# Surrogate-model predictions for materials that may not exist

Crystal & Symmetry & System & Functional & Remark & Result \\
\hline
double perovskite Sr₂YSbO₆ & - & point defect Sn_Sb & ML-HSE & further charges may be stable & acceptor ionization energy (0/-) 0.80 eV \\
3C-SiC with an a-Zr₀.₆La₀.₄O₁.₈ overlayer & - & - & ML-r²SCAN with hybrid band edges & a learned potential made the glass; this method failed a lab check & conduction-edge offset (barrier for electrons) 2.57 eV \\
a-YTiSiO$_x$N$_y$ (Y:Ti:Si = 42:34:24, O:N = 80:20) & - & - & ML-HSE & a learned potential made the glass & predicted band gap including tail states 3.61 eV \\
cobalt aluminum boride Co₉Al₃B & P3̄m1 & - & ML-r²SCAN & - & predicted band gap E_g 0.00 eV \\
Ga₄SiC₄ & Pnma & - & ML-HSE06 with spin-orbit coupling where it matters, over all directions & - & electron effective mass 0.32 m_e \\
Cu₂Ga₂SeS₃ & C2 & point defect Co_Ga, growth conditions giving the lowest defect formation energy & ML-r²SCAN with HSE06 band edges & further charges may be stable & formation energy with the Fermi level at midgap -0.02 eV \\
BeCdZn2S4 & I-42m & (103) surface & ML-r²SCAN & - & IP 6.36 eV \\
a-N (2.834 g/cc) & - & - & ML-r²SCAN+rVV10 & a learned potential made the glass & per-atom formation energy -0.02 eV per atom \\
Na4(BF4)3Br & P-1 & - & ML-HSE & - & predicted band gap E_g 6.90 eV \\
Sc₂Se₂S & C2/m & - & ML-r²SCAN+rVV10 & - & ΔE_f -2.03 eV per atom \\
scandium aluminum oxide ScAl₇O₁₂ & R3 & (101̄7) surface plane & ML-RPBE & - & adsorption energy of NH₃ calculated with the RPBE functional -1.30 eV \\
amorphous Ge9Si4S87 & - & - & ML-r²SCAN+D3 & a learned potential made the glass & ΔE_form -0.11 eV per atom \\
RbK3ZnSb2 & P63/mmc & - & ML-r²SCAN+rVV10 & - & electron effective mass 0.252 m_e \\
AlInGeS4 & P31m & (0001) surface, from the bulk band edges & ML-HSE & - & IP 6.09 eV \\
zirconium oxide & Pbca & point defect Sc_Zr & ML-r²SCAN with HSE06 band edges & further charges may be stable & acceptor ionization energy (0/-) 0.86 eV \\
C₇H₆O₄S & P1̄ & - & ML-r²SCAN+rVV10 & - & shear modulus of elasticity 6.3 GPa \\
Sb & R-3m & dilute Zr solute & ML-r²SCAN+rVV10 & - & enthalpy of solution from the pure element 0.27 eV \\
niobium germanide Nb₂Ge & P6/m & (101̄0) surface plane & ML-r²SCAN & - & surface formation energy 2.17 J/m² \\
TlTeCrCl₆ & P312 & - & ML-r²SCAN+U+rVV10 & - & hole effective mass 2.63 m_e \\
magnesium iron tin germanide MgFe₆Sn₇Ge₉ & Pnma & Fe vacancy migration, path: the easiest & ML-r²SCAN on a learned potential's paths & - & activation energy for migration 1.61 eV \\
intermetallic Zr₂Fe₃Pt₃(1 1 2) slab & Pmmm & - & an ML model of the study of adsorption in HSE06 (starting from r²SCAN's structures) & - & hydrogen adsorption energy calculated with the HSE06 hybrid functional -0.87 eV \\
Ba₂Ca₂P₂S(1 0 3) slab & I4/mmm & from the bulk band edges & ML-r²SCAN+rVV10 & - & IP 2.47 eV \\
CaAl2 on 4H-SiC(0001) & - & - & ML-r²SCAN with HSE06 band edges & this method failed a lab check & electron injection barrier 1.18 eV \\
junction between InGaAs (In fraction 0.875) and GaAsSb (Sb fraction 0.375), coherently strained to (110)-oriented In₀.₁₂₅Al₀.₈₇₅Sb & - & - & ML-HSE06 + SOC & this method failed a lab check & E_v(In₀.₈₇₅Ga₀.₁₂₅As) - E_v(GaAs₀.₆₂₅Sb₀.₃₇₅) -0.38 eV \\
hexagonal Re (0001)/cubic InAs (111)A junction & - & - & ML-r²SCAN+rVV10 & this method failed a lab check & work of separation 2.49 J/m² \\
monolayer PbI2 on Au(100) & - & - & ML-r²SCAN+rVV10 with HSE06 band edges & this method failed a lab check & electron injection barrier 0.24 eV \\
nickel iron oxide NiFeO₂ & Pmc2₁ & - & ML-G0W0 with spin-orbit coupling & - & predicted band gap E_g 1.04 eV \\
potassium niobium tungsten oxide KNbWO₆ & P3̄1c & - & ML-HSE & - & ΔE_f -2.42 eV per atom \\
Ca3MoN4 & Pmn21 & Mo on N's site & ML-r²SCAN with HSE06 band edges & further charges may be stable & donor level (+/0) above E_v 2.52 eV \\
Bi & C2/m & dilute Ti solute & ML-r²SCAN+rVV10 & - & enthalpy of solution from the pure element 0.83 eV \\
NaSr₂AsSe(112̄8) slab & P6₃/mmc & - & ML-r²SCAN+rVV10 & - & IP 3.23 eV \\
iron gallium germanide Fe₃Ga₂Ge & P6/mmm & (303̄1) surface plane & an ML model of the study of adsorption in HSE06+D4 (starting from r²SCAN's structures) & - & oxygen adsorption energy E_ads at the HSE06-D4 level -0.45 eV \\